Rough figures, taken from calculations and perturbed at random

{"formula": "HfZrO4", "sg": "Pc", "case": "Si on Hf's site next to interstitial H, an ordered alloy", "xc": "approximate HSE06", "(1+/1-) thermodynamic transition level below the conduction band edge [eV]": 1.67}